Estimates, from a fitted model

For each compound: ML-estimated lattice constant a [angstroms]; ML-estimated atomic volume [Å³]; ML-estimated enthalpy of formation from the elements [eV/atom]; ML-estimated modulus of compression [GPa]
Ba4OF6 (P6_3mc, No. 186) 8.34 19.65 -3.94 58
K0.6Sr0.4Fe2As2 (I4/mmm, No. 139) 3.868 19.88 -0.46 54
OsCo (Fm-3m, No. 225) 2.870 12.52 0.07 310
CaRuF6 (R-3) 5.478 15.03 -2.79 11
Na2SnHgS4 (I-42m) 6.86 25.7 -0.79 27
NiCu2GeO4 (I-42m, No. 121) 5.326 11.64 -1.23 120
Nb2O (P-31m, No. 162) 5.421 14.01 -1.45 230
Ba3NiBi2O9 (P63/mmc) 5.589 14.82 -2.00 110